Properties predicted by machine learning for materials that may not exist (not first-principles results)

We ran ML-r2SCAN with HSE06 band edges on Pr on the Al site in Al1 O3 Pr1 in Pnma (at the allowed chemical potentials that minimize its formation energy) (remark: further charges may be stable) and found that its formation energy with the Fermi level at midgap is 4.5 eV.

When RaAl2O4 in P6322 is calculated with ML-r2SCAN+U and HSE06, the low-frequency dielectric constant is 11.

We ran ML-r2SCAN+rVV10 on the P-3m1 Sm2O2Se(01-11)/Fm-3m Au(110) interface (remark: this method failed a lab check) and found that its ideal work of separation is 1.1 J/m2.

We ran ML-HSE06+SOC on AlAs0.0625Sb0.9375/Al0.125Ga0.875As0.1875Sb0.8125 on AlP0.25Sb0.75(001) (remark: this method failed a lab check) and found that its barrier height for holes going from AlAs0.0625Sb0.9375 to Al0.125Ga0.875As0.1875Sb0.8125 is -0.3 eV.